Output of a DFT surrogate for materials that may not exist (not calculations).

[an ML model of the study of a defect (r2SCAN, against HSE06's band edges)] ZnIn₂SnP₄ (space group I4̄2m, No. 121), aluminum substituting for indium (remark: further charges may be stable): defect formation energy E_f (EF at midgap, most favorable chemical potentials) = 0.02 eV
[ML-r2SCAN meta-GGA] CaSnSe₃ (space group P1, No. 1): ion-clamped dielectric constant (r²SCAN) = 6.83
[ML-r2SCAN+rVV10] TbAgO₂ (space group P4̄2₁m, No. 113): hole effective mass mh* = 1.56 m_e
[ML-DD-RSH-CAM] NaLi₃SiO₄ (space group I4₁/a, No. 88), sulfur substituting for oxygen (remark: further charges may be stable): donor level (+/0) above Ev = 2.97 eV
[ML-r2SCAN+rVV10 with HSE06 band edges] I4/mmm NbGa₃(112) on an I4̄2d MgGeP₂(100) substrate (remark: this method failed a lab check): Schottky barrier height for electrons = 1.10 eV
[ML-HSE06 hybrid DFT] Sr4Ca3Ge3I4Br6 (space group P-1): predicted band gap = 1.24 eV
[ML-HSE06 hybrid DFT] amorphous Si₀.₅₇Mg₀.₂₈Sr₀.₁₅O₁.₅₇ (remark: a learned potential made the glass): predicted bandgap energy with band tails included = 5.45 eV
[ML-r2SCAN meta-GGA] Sr₃Ca₃Al₁₆Zn₄In₃ (space group P1̄, No. 2): E_f = -0.26 eV/atom
[ML-HSE06 with spin–orbit coupling] AlₓGa₁₋ₓSb (x = 0.9375)–MgSe₁₋ₓTeₓ (x = 0.125) heterointerface, coherently strained to (001)-oriented InP (remark: this method failed a lab check): valence band discontinuity ΔEv (positive if higher in the first layer) = 2.04 eV
[ML-r2SCAN with hybrid band edges] amorphous Nb₀.₈Hf₀.₂O₂.₄/4H-SiC (remark: a learned potential made the glass; this method failed a lab check): conduction band discontinuity ΔEc (positive if higher in the insulator) = -0.13 eV
[ML-r2SCAN meta-GGA] (120)-oriented Sr₃SnF₂ surface (space group Pnma, No. 62): surface energy γ = 0.57 J m-2
[ML-DD-RSH-CAM] YScO₃ (space group Ibca, No. 73), zirconium substituting for scandium (remark: further charges may be stable): acceptor level (0/-) above Ev = 6.23 eV
[ML-r2SCAN+rVV10] InSbSe3 (space group Cmc21): E_f = -0.46 eV/atom
[ML-HSE06 with spin–orbit coupling] MgS0.875Te0.125/ZnSe on Cd0.375Mg0.625S(001) (remark: this method failed a lab check): valence band discontinuity ΔEv (positive if higher in the first layer) = -0.69 eV
[ML-r2SCAN meta-GGA] Sc₃MgO (space group Cm, No. 8): unscreened plasma frequency = 1.70 eV
[ML-r2SCAN, from the Fermi surface] La5Al2Rh5Au3 (space group P-4m2): mean plasma energy ħω_p = 2.90 eV
[ML-r2SCAN+D3] amorphous Si₀.₁₂As₀.₂₂Sb₀.₀₆Se₀.₆ (remark: a learned potential made the glass): formation energy = -0.18 eV/atom
[ML-r2SCAN meta-GGA] Sr2Ca2P2Te (space group I4/mmm), (103) surface, from the bulk band edges: IP = 2.63 eV
[ML-r2SCAN meta-GGA] Na₂Mg₃Al₆Si₆P₁₅ (space group P1̄, No. 2): bulk modulus B = 61 GPa
[ML-r2SCAN+U] Bi₂AlCrO₆ (space group R3, No. 146): bulk modulus B = 141 GPa
[ML-r2SCAN meta-GGA] Ga2(CN2)3 (space group C2/m): hole effective mass mh* = 1.42 m_e
[ML-r2SCAN meta-GGA] NaTl2CrF6 (space group R-3m), (0001) surface: IP = 4.81 eV
[ML-r2SCAN+rVV10] YB-terminated YB₂(112̄1) (aluminium diboride type) with a Tl(0001) overlayer (remark: this method failed a lab check): interfacial cleavage energy = 1.45 J m-2
[ML-HSE06 hybrid DFT] KCoGe₂O₆ (space group C2/m, No. 12): predicted band gap = 4.54 eV
[ML-r2SCAN+rVV10] TiN(110) (rock salt type) with an Ag(111) overlayer (remark: this method failed a lab check): interfacial cleavage energy = 2.02 J m-2
[ML-r2SCAN+rVV10] Pm-3m SrTiO3(100) on Pnma MoO3(100) (remark: this method failed a lab check): work of separation (WoS) = 0.50 J m-2
[ML-r2SCAN meta-GGA] TiPd₂Zn (space group Pmmn, No. 59): unscreened plasma frequency = 3.67 eV
[ML-r2SCAN meta-GGA] SrHf(BO₃)₂ (space group R3̄, No. 148) (remark: without LO-TO splitting): top zone-centre optical mode = 1260 1/cm
[ML-r2SCAN+U] Sr₃Cu₂O₅ (space group P6₃/m, No. 176): modulus of rigidity = 53 GPa
[ML-r2SCAN+U] BaMn2Mo4O11 (space group P63/mmc), (0001) surface: surface energy γ = 1.06 J m-2
[ML-HSE06 hybrid DFT] AgMgAsO₄ (space group I4̄, No. 82): optical dielectric constant = 2.70
[ML-r2SCAN with HSE06 band edges] Sr₄Sc₇InSi₁₂O₄₀ (space group P1̄, No. 2), lithium substituting for strontium (remark: further charges may be stable): acceptor level (0/-) above Ev = 1.67 eV